- monolayer InSe/In(001): ML-r²SCAN+rVV10 work per unit area to rigidly separate the interface 0.32 J/m²